Machine-learning estimates for materials that may not exist (not simulated directly)

[ML-hybrid DFT (HSE06)] monoclinic Ba3P2S8 [P21/c, #14]: predicted band gap = 3.2 eV
[ML-r2SCAN with HSE06 band edges] cubic MgBa3Te4 [P-43m, #215], Co substituting for Mg (remark: further charges may be stable): transition level above valence band (0/-1) = 2.0 eV
[ML-DFT (r2SCAN)] tetragonal BaRh2GeSn [P4/nmm, #129]: plasma frequency = 3.6 eV
[ML-DD-RSH-CAM with spin-orbit coupling] rhombohedral SnSi2N4 [R-3m, #166]: predicted band gap = 4.0 eV
[ML-r2SCAN+rVV10] orthorhombic KAl2O2N [Amm2, #38]: predicted band gap = 3.9 eV
[ML-r2SCAN, with HSE06's ε∞] orthorhombic Gd3LuO6 [Cmc21, #36]: static dielectric constant = 16
[ML-DFT (r2SCAN)] tetragonal Sc4Ir5Zn [P4/mmm, #123]: bulk modulus = 188 GPa
[ML-r2SCAN+rVV10] tetragonal MgF2(110) deposited on cubic LaP(100) (remark: this method failed a lab check): work of separation = 0.5 J/m²
[ML-DFT (r2SCAN)] orthorhombic InPdGe(121) surface [Pnma, #62]: work function = 4.4 eV
[ML-r2SCAN+rVV10 with HSE06 band edges] fcc Cu(110)/hexagonal MoSe2(0001), coincidence cell 2 (remark: this method failed a lab check): electron barrier = 0.5 eV
[ML-DD-RSH-CAM] orthorhombic TlCu3S2 [Pbcn, #60], Li substituting for Tl (remark: further charges may be stable): transition level above valence band (0/-1) = 0.5 eV
[ML-r2SCAN+rVV10] rhombohedral ScNb3O6(0001) surface [R-3c, #167]: surface energy = 1.8 J/m²
[ML-hybrid DFT (HSE06)] Rb6BaTeO10 [P212121], (001) surface, from the bulk band edges: ionization potential = 3.6 eV
[ML-DFT (r2SCAN)] amorphous SiO2/HfO2 with an oxide layer of 75% Sc and 25% Mo (remark: a learned potential made the glass; this method failed a lab check; the HfO2 is largely crystalline): threshold shift = -0.15 V
[ML-DFT (r2SCAN)] hexagonal LaIr2In9 [P6/mmm, #191]: predicted band gap = 0.0 eV
[ML-DFT (r2SCAN)] orthorhombic Y6In5 [Immm, #71]: plasma frequency = 2.3 eV
[ML-DFT (r2SCAN)] monoclinic Pt2Ag5Au4 [P2/m, #10]: predicted band gap = 0.0 eV
[ML-r2SCAN+rVV10] C22H16Ta2O2 [P-1]: mean electron effective mass = 5 electron masses
[ML-DFT (r2SCAN)] orthorhombic Fe3GaO(010) surface [Cmcm, #63]: adsorption energy of C by r2SCAN = 2.7 eV
[ML-DFT (r2SCAN)] monoclinic LaMg11Rh [C2/m, #12]: formation energy = -0.1 eV per atom
[ML-r2SCAN and r2SCAN+rVV10] ZnAs2 [I41/acd]: electronic permittivity = 12
[ML-r2SCAN+rVV10 with HSE06 band edges] tetragonal Ag4SiO4(101)/quartz-type AlAsO4(10-12), coincidence cell 2: valence offset (film less substrate) = 2.8 eV
[ML-hybrid DFT (HSE06)] orthorhombic Ba4BiSbO [Cmcm, #63], interstitial O (remark: further charges may be stable): transition level above valence band (0/-1) = 0.6 eV
[ML-r2SCAN+rVV10 with HSE06 band edges] monoclinic NbSb2(001)/cubic CdTe(100), coincidence cell 2 (remark: this method failed a lab check): electron barrier = 0.4 eV
[ML-r2SCAN+rVV10] Fe(110) coating on Ti-terminated 211 MAX-type Ti2SnC(0001) (remark: this method failed a lab check): work of separation = 4.8 J/m²
[ML-DFT (r2SCAN)] trigonal Pd8Pb [P-31m, #162]: shear modulus = 37 GPa
[ML-DFT (r2SCAN)] orthorhombic La2ZrSe5 [Cmcm, #63]: electronic permittivity = 7.7
[ML-r2SCAN+rVV10] tetragonal Pt2Si(100) deposited on orthorhombic perovskite NaMgF3(101) (remark: this method failed a lab check): work of separation = 0.5 J/m²
[ML-r2SCAN with hybrid band edges] a-Be2Ta2O7 gate dielectric on single-layer MoTe2 (remark: a learned potential made the glass; this method failed a lab check): electron barrier = 1.1 eV
[ML-r2SCAN+rVV10] tetragonal UCl4F [I4/m, #87]: hole mass = 34 m_e
[ML-r2SCAN+rVV10] Rb2CaCl2F2 [I4/mmm], at 300 K: isotopically pure lattice thermal conductivity = 1.6 W/(m K)
[ML-r2SCAN+rVV10 with HSE06 band edges] cubic HgF2(111)/hexagonal MoTe2(0001): valence offset (film less substrate) = -2.3 eV